Surrogate-model predictions

With ML-estimated HSE06, we obtain for migration of the iron interstitial in 4H-carborundum [P63mc] (+3 charge state) a migration barrier of 2.84 eV.